Sr4P2O(001)/cubic SrZrO3(100) heterointerface by ML-r2SCAN+rVV10 with HSE06 band edges → valence band discontinuity ΔE_v (positive if higher in Sr4P2O) 2.9 eV